Estimates, from a fitted model

# ML-estimated volume per atom [Å³]
AgOsH8C2N2O4 is 10.11
Cl8O10 is 18.78
Ga3Mn2Zr3 is 17.32
ReCH3O5 is 11.67
CoAs2H14C4N2O6 is 9.54
Na4Zn3P3BrO12 is 14.49
Ce2P3H3O10 is 13.58
LiHgSbO4 is 12.49
MgZrTiF10 is 14.14
Li13Ge4 is 15.87
PBPd2 is 12.58
Zn3P4H9O25N3 is 10.13
Sc2SiCO7 (space group P-1, triclinic) is 11.20
Cu2Br2O is 20.0
Ag3Fe2Se4 is 21.1
TeH6N2I2 is 17.31
ZnCd3Te2PdCl6 is 26.9
SSi2Rh3 is 13.97
K4Sr3CoF12 is 16.74
Rb2MgCo(CN)6 is 17.09
YbSc4F6 is 14.72
HfNi2Se8Cl14S2 is 27.0
K2AlCoI7 is 38.9
K3RbGd2Te5 is 38.6
AlAsSe4 (space group P-42c, tetragonal) is 27.3
ScIn is 22.7
Br2Cu3H6MgO6 is 11.48
IrI3 (space group C2/m, monoclinic) is 32.3
TbCuTe2IO6 is 17.62
Ba2LiIrO6 is 13.45
CoB2 is 7.46
Al2Mg3Cr2Co3 is 14.61